# Approximate values from a learned model for possibly hypothetical materials (not simulated directly)

## Ba3In6Cu2Ru (C2/m, No. 12), (100) face
ML-r²SCAN results
electron work function: 3.16 eV

## amorphous Zn40Si35Ge19Ga6 oxide
ML-r2SCAN+rVV10 results
remark: a learned potential made the glass
mass density ρm: 3.90 g cm⁻³

## Nb4Si3 (C2/c, No. 15)
ML-r²SCAN results
B0: 197 GPa

## NbSb4I (P-1, No. 2)
ML-G0W0 with spin-orbit coupling results
estimated Eg: 0.73 eV

## Rb2DyReO6 (Fm-3m, No. 225), (100) face
ML-r²SCAN results
remark: 4f levels left out
E_vac − E_VBM: 4.03 eV

## Cd2SnSiAs4 (I-4, No. 82)
ML-r²SCAN results
remark: without LO-TO splitting
maximum zone-center phonon frequency (no LO-TO splitting): 377 cm^-1

## La2Co3Ni7 (P6/mmm, No. 191)
ML-r²SCAN results
estimated Eg: 0.00 eV

## tetragonal BaTiO3(110)/LaTe(100) interface
ML-r2SCAN+rVV10 results
remark: this method failed a lab check
work per unit area to separate the interface into two free surfaces: 1.42 J/m2

## Pt3Al2 (P2_1/m, No. 11), (10-1) face
ML-r²SCAN results
electron work function: 4.82 eV

## SrCa3Pt12Se4S12 (Pm-3n, No. 223), (110) face
ML-r2SCAN+rVV10 results
surface energy: 1.17 J/m2

## Mg0.83Y0.17O1.085 glass
ML-r²SCAN results
remark: a learned potential made the glass
energy of formation per atom: -2.88 eV per atom

## CaZr0.5Sn0.5O3/KTaO3 on SrTiO3(001)
an ML model of a dielectric-dependent hybrid + SOC results
remark: this method failed a lab check
valence band offset ΔEv (positive if lower in KTaO3): -0.37 eV

## Mo10Ge6N (Cmmm, No. 65), (221) face
ML-r²SCAN results
electron work function: 4.46 eV

## In(101)/ZrRh3(100) interface
ML-r2SCAN+rVV10 results
remark: this method failed a lab check
work per unit area to separate the interface into two free surfaces: 3.63 J/m2

## MnIn25Ga3Te6Se24 (P2/c, No. 13)
ML-HSE results
estimated Eg: 0.94 eV

## Re7NiSi8 (R3, No. 146)
ML-r²SCAN results
E_form: -0.28 eV per atom

## Si0.69Mg0.25Ti0.06O1.75 glass
an ML model of a learned potential results
ρ_mass: 2.40 g cm⁻³

## Ho3O4 (P6_3mc, No. 186)
ML-r²SCAN results
B0: 145 GPa

## amorphous SiO2/HfO2 with a mixed-oxide dipole layer (50% Lu, 50% Sm)
ML-r²SCAN results
remark: a learned potential made the glass; this method failed a lab check; the HfO2 is largely crystalline
ΔVth: -0.369 V

## Si0.77La0.13Ti0.1O1.935 glass
ML-r²SCAN results
remark: a learned potential made the glass
estimated bandgap with tail states: 3.59 eV

## CsAu2Mo2 (C2/m)
ML-r²SCAN results
resistivity ρ at 300 K: 53 μΩ·cm

## P2Mo3 (Pmma), (001) surface
ML-r2SCAN+rVV10 results
electron work function: 4.84 eV

## Y4Ag2SnTe4S6 (Cmc2_1, No. 36)
ML-HSE06 with spin-orbit coupling where it matters, averaged at 300 K, over all directions results
average effective mass of holes with the HSE06 hybrid functional: 0.64 m₀

## Ca2Si (P4/n, No. 85), at 300 K
ML-r²SCAN results
isotopically pure κph: 2.94 W m⁻¹ K⁻¹